Estimates for ideal, clean interfaces

ML-predicted r2SCAN+rVV10 run on TaAs2 (20-1)/monoclinic HfO2 (10-1) junction (remark: this method failed a lab check: work of separation) finished: work of separation = 1.28 J m-2
ML-predicted r2SCAN+rVV10 run on MnPt (110)/HfH2 (101) junction finished: work of separation = 3.05 J m-2